Estimates, from a fitted model

Table. ML-estimated highest phonon frequency [cm⁻¹].
Ge0.76Sn0.24 is 280
Ag3Fe2CsSe5 is 270
Sr2Ta4MnMoO16 is 930
Er0.31Mn1.69O3 is 650
AgAsOF4 is 880
MoCrYO6 is 840
Nb3In2B3O15 is 1200
Au2Ir7Ba5 is 210